Estimates from a network trained on simulations for possibly hypothetical materials (not calculations).

We ran ML-r²SCAN+rVV10 on Pm-3m Ni3Ge(110) on F-43m InSb(110) (remark: this method failed a lab check) and found that its separation work is 2.67 J/m².

When hexagonal boron nitride (0001) covered by hexagonal beryllium (0001) is calculated with ML-r²SCAN+rVV10 (remark: this method failed a lab check), the separation work is 0.30 J/m².